Machine-learning estimates, not calculations

estimated r2SCAN+rVV10 predicts that hexagonal Re(0001) grown on hexagonal MgB2(10-10) has a work of separation per unit area of 5.1 J/m^2.